Machine-learning estimates, not calculations

Im-3m Mo(110) on Pnnm PtO2(010)
functional: ML-predicted r2SCAN+rVV10
remark: this method failed a lab check: work of separation
W_sep: 4.9 J m⁻²

cubic VN(100) on trigonal MgAl2C2(0001)
functional: ML-predicted r2SCAN+rVV10
remark: this method failed a lab check: work of separation
W_sep: 1.54 J m⁻²

orthorhombic PdSi(111) on cubic CoSi2(111)
functional: ML-predicted r2SCAN+rVV10
W_sep: 2.45 J m⁻²

cubic TbHg(100) on tetragonal BiOCl(001)
functional: ML-predicted r2SCAN+rVV10
remark: this method failed a lab check: work of separation
W_sep: 1.94 J m⁻²

PdCoO2(01−12)–Al3Sc(111) interface
functional: ML-predicted r2SCAN+rVV10
remark: this method has passed no lab check, and failed one on pairs that react
W_sep: 2.98 J m⁻²

cubic ZnS(100) on trigonal BaSb2O6(10-12)
functional: ML-predicted r2SCAN+rVV10
W_sep: 1.48 J m⁻²

Fm-3m Al(100) on P4/nmm LaOCl(001)
functional: ML-predicted r2SCAN+rVV10
remark: this method failed a lab check: work of separation
W_sep: 0.31 J m⁻²

monoclinic Zn2V2O7(021) on cubic BaF2(110)
functional: ML-predicted r2SCAN+rVV10
W_sep: 0.48 J m⁻²

cubic YZn(100) on cubic SmRh(100)
functional: ML-predicted r2SCAN+rVV10
W_sep: 4.35 J m⁻²

P-3m1 ZrSe2(0001) on P-3m1 Ba5Ta4O15(0001)
functional: ML-predicted r2SCAN+rVV10
W_sep: 0.36 J m⁻²

monoclinic NbSe3(10-1) on monoclinic Y2Si2O7(010)
functional: ML-predicted r2SCAN+rVV10
remark: this method failed a lab check: work of separation
W_sep: 0.44 J m⁻²

cubic HfC(100) on tetragonal MoSi2(110)
functional: ML-predicted r2SCAN+rVV10
W_sep: 2.64 J m⁻²

cubic Al(111) on cubic InTe(100)
functional: ML-predicted r2SCAN+rVV10
W_sep: 0.81 J m⁻²

cubic K3OI(110) on orthorhombic P(010)
functional: ML-predicted r2SCAN+rVV10
W_sep: 0.28 J m⁻²

R-3m CaCN2(01-12) on Pm-3m CsAu(110)
functional: ML-predicted r2SCAN+rVV10
W_sep: 0.39 J m⁻²

Amm2 BaTiO3(010) on Ima2 Sr2In2O5(100)
functional: ML-predicted r2SCAN+rVV10
W_sep: 2.02 J m⁻²

orthorhombic Ag2GeS3(100) on cubic PbTe(110)
functional: ML-predicted r2SCAN+rVV10
W_sep: 0.43 J m⁻²

hexagonal TaGe2(10-10) on tetragonal TiGa3(101)
functional: ML-predicted r2SCAN+rVV10
W_sep: 2.95 J m⁻²

orthorhombic FeAs2(101) on cubic LaP(100)
functional: ML-predicted r2SCAN+rVV10
W_sep: 1.69 J m⁻²

polar orthorhombic hafnia-structured ZrO2(110)–Ni(001) interface
functional: ML-predicted r2SCAN+rVV10
remark: this method failed a lab check: a work of adhesion's change between two substrates
W_sep: 2.09 J m⁻²

PbF2(110)–Ni(111) interface
functional: ML-predicted r2SCAN+rVV10
remark: this method failed a lab check: a work of adhesion's change between two substrates
W_sep: 0.74 J m⁻²

HfSi2(101)–Ce(111) interface
functional: ML-predicted r2SCAN+rVV10
remark: this method has passed no lab check, and failed one on pairs that react
W_sep: 2.88 J m⁻²

cubic Rb2SnCl6(110) on cubic KMgH3(110)
functional: ML-predicted r2SCAN+rVV10
W_sep: 0.27 J m⁻²

cubic GaSb(110) on cubic SiGe(110)
functional: ML-predicted r2SCAN+rVV10
W_sep: 1.45 J m⁻²

Pm-3m Sr3SnO(110) on P63/mmc Mo2GaC(0001)
functional: ML-predicted r2SCAN+rVV10
W_sep: 1.64 J m⁻²

cubic Au(111) on tetragonal ScPO4(100)
functional: ML-predicted r2SCAN+rVV10
remark: this method failed a lab check: work of separation
W_sep: 0.48 J m⁻²

orthorhombic CaAg(010) on orthorhombic AlGaN2(100) [wurtzite (11-20)]
functional: ML-predicted r2SCAN+rVV10
remark: this method failed a lab check: work of separation
W_sep: 1.52 J m⁻²

hexagonal Ti(0001) on cubic ZrIr3(100)
functional: ML-predicted r2SCAN+rVV10
W_sep: 6.76 J m⁻²

IrSi(011)–RuAl(110) interface
functional: ML-predicted r2SCAN+rVV10
remark: this method has passed no lab check, and failed one on pairs that react
W_sep: 4 J m⁻²

Bi(0001) on Ti-ended Ti3SiC2(0001) (312 MAX structure)
functional: ML-predicted r2SCAN+rVV10
remark: this method has passed no lab check, and failed one on pairs that react
W_sep: 2.23 J m⁻²

hexagonal TaB2(10-11) on monoclinic BaBiO3(010)
functional: ML-predicted r2SCAN+rVV10
remark: this method failed a lab check: work of separation
W_sep: 2.5 J m⁻²

orthorhombic SiS2(100) on tetragonal CuGaS2(103)
functional: ML-predicted r2SCAN+rVV10
W_sep: 0.31 J m⁻²